Machine-learning estimates, not calculations

ML-r²SCAN+rVV10 run on monoclinic TiS₃(001) on an orthorhombic InI(010) substrate finished: work of separation = 0.35 J m-2
ML-r²SCAN+rVV10 run on Pm-3m LaPb3(100) on Pnma IrGe(001) finished: work of separation = 2.12 J m-2
ML-r²SCAN+rVV10 run on P6/mmm TiB2(10-11) on P6/mmm NbB2(10-11) finished: work of separation = 5.67 J m-2
ML-r²SCAN+rVV10 run on Pm-3m MgAu(110) on R-3c Ni3C(10-14) finished: work of separation = 3.11 J m-2
ML-r²SCAN+rVV10 run on tetragonal V₈N(100) on a tetragonal Ti₅Si₄(001) substrate finished: work of separation = 4.51 J m-2
ML-r²SCAN+rVV10 run on trigonal PtTe₂(0001) on a monoclinic As₂Te₃(001) substrate (remark: this method failed a lab check: work of separation) finished: work of separation = 0.34 J m-2
ML-r²SCAN+rVV10 run on Ca(111) on top of BeAl₂O₄(101) (remark: this method failed a lab check: a work of adhesion's change between two substrates) finished: work of separation = 1.61 J m-2
ML-r²SCAN+rVV10 run on Pb(001) on top of Hf-terminated SrHfO₃(010) (remark: this method failed a lab check: a work of adhesion's change between two substrates) finished: work of separation = 0.63 J m-2